According to ML-r2SCAN meta-GGA, Zr6Fe2CoRu3 (R-3m) has a lowest bare plasma energy over all polarisations of 3.57 eV.

According to ML-r2SCAN meta-GGA, Ni15BeSi24 (P3m1) has a lowest bare plasma energy over all polarisations of 3.83 eV.

According to ML-r2SCAN meta-GGA, Y3Si32Ni24 (I4/mmm) has a lowest bare plasma energy over all polarisations of 1.92 eV.

At the ML-r2SCAN meta-GGA level, La2Zn4Si3W (P-4m2) shows a lowest bare plasma energy over all polarisations of 1.85 eV.